Surrogate-model predictions

Calculations on a complex of Be replacing a Si atom and O on the N site in β-Si3N4 [P63/m] with ML-HSE06 (remark: shallow levels aren't counted) yield a charge transition level (0/-1) below the conduction band minimum of 5.25 eV.
With ML-predicted HSE06, we obtain for the complex formed by vanadium at an interstitial site and a substitutional Zr impurity at the Zn site in zinc-blende ZnS [F-43m] a pair binding energy (Zr_Zn^2+ + vanadium_i^+ -> (Zr_Zn–vanadium_i)^3+, positive if bound) of -0.63 eV.
Calculations on the F_i defect next to an extra Ni atom between lattice sites in zinc-blende GaAs [F-43m] with surrogate HSE06 yield a binding energy (positive if they attract) (F_i(+1) + Ni_i(0) → F_i–Ni_i(+1)) of 0.66 eV.
With surrogate HSE06, we obtain for the Ga_Zr-Sb_Zr pair in baddeleyite (ZrO2) a binding energy associated with Ga_Zr(+1) + Sb_Zr(+1) → Ga_Zr–Sb_Zr(+2) of 0.12 eV.
Calculations on interstitial Cu atoms in the 0 charge state in zinc-blende GaSb with estimated r2SCAN yield a migration barrier of 0.23 eV.
With surrogate HSE06, we obtain for the N interstitial paired with interstitial Ga at nearest-neighbour distance in wurtzite GaN a binding energy (positive if they attract) (Ga_i(+1) + N_i(-1) → Ga_i–N_i(0)) of 2.43 eV.
Calculations on hafnium on the titanium site beside aluminum replacing a titanium atom in anatase TiO2 [I41/amd] with ML-estimated HSE06 yield a binding energy associated with Al_Ti(-1) + Hf_Ti(0) → Al_Ti–Hf_Ti(-1) of -0.01 eV.
With ML-predicted HSE06, we obtain for a Sn interstitial beside a Mo_Sn substitution in litharge-type SnO (remark: shallow levels aren't counted) a +2/0 ionization level above the VBM of 0.46 eV.
Calculations on the interstitial Bi atom carrying total charge +1 in Ge (diamond-cubic) with surrogate r2SCAN yield a long-range migration barrier of 1.23 eV.
With ML-HSE06, we obtain for one O atom in place of a host Ce atom and Ta on the Ce sublattice side by side in ceria (CeO2) [Fm-3m] (remark: shallow levels aren't counted) a (+4/+3) level measured from the valence band maximum of 0.28 eV.
With estimated HSE06, we obtain for a nearest-neighbor pair of an extra, interstitial F atom and substitutional In on the B sublattice in BN [F-43m] a binding energy in the neutral charge state of 0.83 eV.
With surrogate r2SCAN, we obtain for In_i in the +3 charge state in LiTaO3 (rhombohedral) a diffusion barrier of 2.37 eV.
With estimated HSE06, we obtain for a nearest-neighbor pair of an extra, interstitial Li atom and C on the Sn site in tetragonal rutile SnO2 a binding energy evaluated at mid-gap of 0.88 eV.
Calculations on one Na atom in place of a host Ca atom immediately neighbouring substitutional Te on the F site in CaF2 [Fm-3m] with surrogate HSE06 yield a charge-conserving binding energy for Na_Ca(0) + Te_F(+4) → Na_Ca–Te_F(+4) of 3.19 eV.
With ML-estimated HSE06, we obtain for a nearest-neighbor pair of Ti substituting for Be and Si in place of one Be atom in wurtzite BeO (remark: shallow levels aren't counted) a charge transition level (+3/+2) below the conduction band minimum of 5.74 eV.
With ML-predicted HSE06, we obtain for a complex of Ta substituting for In and Se on the P sublattice at nearest-neighbour separation in zinc-blende InP [F-43m] (remark: shallow levels aren't counted) a ε(+2/+1) − E_V of 0.59 eV.
Calculations on the Ag_C-Cu_i complex in beta-SiC with surrogate HSE06 yield an energy gain upon Ag_C(0) + Cu_i(+1) → Ag_C–Cu_i(+1) of 0.96 eV.
Calculations on Lu on interstitial sites in charge state +3 in AlN (wurtzite) with surrogate r2SCAN yield an activation energy for migration of 1.58 eV.
With ML-predicted HSE06, we obtain for migration of interstitial In in HfO2 [Pca21] (polar orthorhombic, charge +1) an activation energy for migration of 1.64 eV.
With ML-estimated r2SCAN, we obtain for the 0 state of vacancy-assisted Se on O sites (with V_O) in β-Ga2O3 a diffusion barrier of 3.53 eV.
Calculations on the nearest-neighbour configuration of the Na-on-Zn substitution and Fe at a site normally held by Ga in InGaZnO4 [P2/m] (an ordered alloy) with ML-predicted HSE06 yield a binding energy of the 0 complex of 0.48 eV.
Calculations on a single Sc atom replacing C and substitutional Si on the C site side by side in cubic diamond (C) with ML-HSE06 yield a reaction energy gain for Sc_C(0) + Si_C(0) → Sc_C–Si_C(0) of -0.48 eV.
With ML-estimated HSE06, we obtain for the Te_Si substitutional defect and one Cu atom in place of a host Si atom side by side in c-Si a stabilization energy of the pair in Cu_Si(-1) + Te_Si(+1) → Cu_Si–Te_Si(0) of 2.19 eV.
With estimated HSE06, we obtain for the Al_Zn-Co_i complex in wurtzite ZnO [P63mc] (remark: shallow levels aren't counted) a +3/+2 charge-state transition energy above the VBM of 0.74 eV.